Rough figures, taken from calculations and perturbed at random.

Approximate DFT-r2SCAN predicts the energy with respect to the main interfacial site when replacing Si in the silicon interior for boron substituted for germanium or silicon at the interface of Si0.5Ge0.5 grown on Si(111) (at a coverage of 1.95 × 10¹⁴ atoms cm⁻²) (remark: the alloy is an ordered stand-in) to be about 0.30 eV.
In this work, the solute energy relative to the main interface site (Si site, second atomic layer on the Si side) for phosphorus substituted for germanium or silicon at the interface of Si0.5Ge0.5 grown on Si(111) (at a coverage of 1.95 × 10¹⁴ atoms cm⁻²) (remark: the alloy is an ordered stand-in) at the approximate DFT-r2SCAN level is -0.04 eV.
For an interstitial Cu atom at the Si0.5Ge0.5-on-Ge(001) interface (at a coverage of 1.55 × 10¹⁴ atoms cm⁻²) (remark: another sort of site lies lower; the alloy is an ordered stand-in), we find the approximate DFT-HSE06 interstitial site energy in the bulk-like region of Si0.5Ge0.5, referenced to the main interfacial site to be 0.0 eV.
Applied to the Al0.25Ga0.75N/GaN(0001) heterostructure with an interfacial N atom replaced by C (at a coverage of 2.85 × 10¹⁴ atoms cm⁻²), approximate DFT-r2SCAN gives the E_rel (N site, GaN interior, main interface site = 0) as 0.1 eV.
In the approximate DFT-r2SCAN description of Mg in place of Ga or In at the interface of In0.5Ga0.5As on InP(001) (1.43×10¹⁴ per cm²), the E_rel (Ga site, In0.5Ga0.5As interior, main interface site = 0) is -0.04 eV.
Approximate DFT-r2SCAN puts the interstitial site energy in the bulk-like region of Si, referenced to the main interfacial site for an interstitial Na atom at the Si0.5Ge0.5-on-Si(111) interface (at a coverage of 1.95 × 10¹⁴ atoms cm⁻²) (remark: the alloy is an ordered stand-in) at about 0.3 eV.
For the energy with respect to the main interfacial site when replacing Si in the silicon interior for Bi in place of Ge or Si at the interface of Si0.75Ge0.25 on Si(110) (1.19×10¹⁴ per cm²) (remark: the alloy is an ordered stand-in), the approximate DFT-HSE06 value is 0.0 eV.
For sulfur substituted for germanium or silicon at the interface of Si0.75Ge0.25 grown on Si(001) (at a coverage of 1.69 × 10¹⁴ atoms cm⁻²) (remark: the alloy is an ordered stand-in), the E_rel (Ge site, Si0.75Ge0.25 interior, main interface site = 0) at the approximate DFT-HSE06 level of theory is 0.0 eV.
Within approximate DFT-r2SCAN, the energy at the Ga site in the seventh atomic layer of GaAs relative to the main interface site for Fe in place of Ga or In at the interface of In0.25Ga0.75As on GaAs(001) (1.56×10¹⁴ per cm²) comes to about 0.07 eV.
Turning to GaAs on Ge(001) with Al incorporated on Ge sites at the interface (at a coverage of 1.55 × 10¹⁴ atoms cm⁻²), the approximate DFT-r2SCAN solute energy relative to the main interface site (Ge site, second atomic layer on the Ge side) amounts to about 0.87 eV.
Estimated energy with respect to the main interfacial site when replacing Ge in the germanium interior for Bi incorporated on Ge or Si sites at the boundary between the Ge layer and the underlying Si(001) (at a coverage of 1.69 × 10¹⁴ atoms cm⁻²) (approximate DFT-HSE06): about 0.12 eV.
For Tl incorporated on Ge or Si sites at the boundary between the Ge layer and the underlying Si(111) (at a coverage of 1.95 × 10¹⁴ atoms cm⁻²), the solute energy relative to the main interface site (Ge site, second atomic layer on the Ge side) at the approximate DFT-r2SCAN level of theory is about 0.02 eV.
Within approximate DFT-r2SCAN, the E_rel (Si site, Si0.5Ge0.5 interior, main interface site = 0) for As in place of Ge or Si at the interface of Si0.5Ge0.5 on Si(001) (1.69×10¹⁴ per cm²) (remark: the alloy is an ordered stand-in) comes to 0.2 eV.
